Machine-learning estimates, not calculations

According to surrogate r²SCAN+rVV10, P4bm Ba2TiSi2O8(100) on Pnma GeS(100) has an ideal work of separation of 0.53 J/m².
At the surrogate r²SCAN+rVV10 level, CoSi(100) on top of Cr₃Si(100) shows an ideal work of separation of 4.7 J/m².
According to surrogate r²SCAN+rVV10, P4/mmm MnPd(110) on Fd-3m Ge(111) (remark: this method failed a lab check: work of separation) has an ideal work of separation of 2.33 J/m².
According to surrogate r²SCAN+rVV10, Fddd TiSi2(001) on Im-3m Li(110) has an ideal work of separation of 1.71 J/m².
At the surrogate r²SCAN+rVV10 level, CoSn₂(110) on top of Zn(0001) shows an ideal work of separation of 1.62 J/m².
According to surrogate r²SCAN+rVV10, MoP(101̄1) on top of Pd(111) has an ideal work of separation of 4.05 J/m².
At the surrogate r²SCAN+rVV10 level, Fm-3m Cu(110) on Ibam Ba2ZnBi2(010) (remark: this method failed a lab check: work of separation) shows an ideal work of separation of 1.36 J/m².
At the surrogate r²SCAN+rVV10 level, HfMo₂(100) on top of MgSc₂S₄(100) (remark: this method failed a lab check: work of separation) shows an ideal work of separation of 2.89 J/m².
At the surrogate r²SCAN+rVV10 level, TiB(001) on top of In₆S₇(001) (remark: this method failed a lab check: work of separation) shows an ideal work of separation of 2.44 J/m².
According to surrogate r²SCAN+rVV10, ZrB₁₂(111) on top of Ta₂C(0001) has an ideal work of separation of 7.82 J/m².
According to surrogate r²SCAN+rVV10, Mg(101̄0) on top of ScGe₂(010) has an ideal work of separation of 1.95 J/m².
According to surrogate r²SCAN+rVV10, Nb₆C₅(021) on top of NaCl(100) (remark: this method failed a lab check: work of separation) has an ideal work of separation of 0.67 J/m².
At the surrogate r²SCAN+rVV10 level, RuO₂(100) on top of LaRh₂(110) shows an ideal work of separation of 3.56 J/m².
According to surrogate r²SCAN+rVV10, hexagonal C(0001) on top of PdAs₂(111) has an ideal work of separation of 0.46 J/m².
According to surrogate r²SCAN+rVV10, Cr₃C₂(001) on top of HgIn(011̄2) has an ideal work of separation of 2.46 J/m².
According to surrogate r²SCAN+rVV10, Ge₄As₂Te₇(0001) on top of RuGe(100) has an ideal work of separation of 1.17 J/m².
According to surrogate r²SCAN+rVV10, Ru(0001) on CeO2(110) (fluorite structure) (remark: this method failed a lab check: a work of adhesion's change between two substrates) has an ideal work of separation of 1.86 J/m².
At the surrogate r²SCAN+rVV10 level, Ti₃InN(111) on top of PbSb₂O₆(112̄0) (remark: this method failed a lab check: work of separation) shows an ideal work of separation of 4.7 J/m².
According to surrogate r²SCAN+rVV10, Ni₃Se₂(101̄1) on top of Ti₅Se₄(110) has an ideal work of separation of 0.95 J/m².
At the surrogate r²SCAN+rVV10 level, YGe₃(010) on top of LaCuOS(101) (remark: this method failed a lab check: work of separation) shows an ideal work of separation of 1.85 J/m².
According to surrogate r²SCAN+rVV10, orthorhombic BiVO₄(010) on top of AlInN₂(110) [wurtzite (10-10)] has an ideal work of separation of 1.34 J/m².
At the surrogate r²SCAN+rVV10 level, LaGa₂(0001) on top of CoGa₃(111) shows an ideal work of separation of 2.58 J/m².
According to surrogate r²SCAN+rVV10, Co₂B(110) on top of LaSn₃(100) has an ideal work of separation of 3.74 J/m².
According to surrogate r²SCAN+rVV10, Pd₁₃Te₃(111) on top of CdTe(111)B (remark: this method failed a lab check: work of separation) has an ideal work of separation of 1.78 J/m².
At the surrogate r²SCAN+rVV10 level, AlB2-type YSi₂(101̄0) on top of NiSb(101̄1) shows an ideal work of separation of 2.66 J/m².
According to surrogate r²SCAN+rVV10, Hf₅Si₃(0001) on top of Sr₂PdO₃(001) (remark: this method failed a lab check: work of separation) has an ideal work of separation of 2.07 J/m².
At the surrogate r²SCAN+rVV10 level, the Al₃Sc(111)/La-terminated La₂SiO₅(010) interface (remark: this method failed a lab check: a work of adhesion's change between two substrates) shows an ideal work of separation of 1.36 J/m².
According to surrogate r²SCAN+rVV10, FeRh(110) on top of tetragonal YSi₂(001) has an ideal work of separation of 3.12 J/m².
According to surrogate r²SCAN+rVV10, Ta₂Ni(211) on top of Ba₂MgWO₆(111) (remark: this method failed a lab check: work of separation) has an ideal work of separation of 1.99 J/m².
According to surrogate r²SCAN+rVV10, BaAgP(101̄0) on top of ε-GaSe(0001) has an ideal work of separation of 0.33 J/m².
At the surrogate r²SCAN+rVV10 level, Cmc21 K2S3(100) on P42/nmc HfO2(100) shows an ideal work of separation of 0.77 J/m².
At the surrogate r²SCAN+rVV10 level, Cmcm NbB(010) on P4/nmm NaMgAs(101) (remark: this method failed a lab check: work of separation) shows an ideal work of separation of 1.64 J/m².